Machine-learning estimates, not calculations

SiC (F-43m), Cr atom at an interstitial site carrying total charge +2, 3C
functional: ML-r2SCAN
migration enthalpy: 3.26 eV

ZnO (P63mc), interstitial carbon diffusion, wurtzite, charge 0
functional: ML-predicted HSE06
energy barrier for diffusion (excluding formation): 1.98 eV

Ge (Fd-3m), Si migration by the interstitial mechanism, diamond-cubic, charge 0
functional: surrogate HSE06
activation energy for migration: 0.68 eV

ZnSe, C interstitial with charge 0, zinc-blende
functional: ML-r2SCAN
activation energy for migration: 1.01 eV

BN (F-43m), Y migration by the vacancy mechanism, zinc-blende, on B's site, paired with a vacancy of B, charge -3
functional: estimated r2SCAN
migration barrier: 3.69 eV

zincblende zinc telluride (F-43m), migration of the vanadium interstitial, 2+ charge state
functional: surrogate r2SCAN meta-GGA
migration barrier: 1.25 eV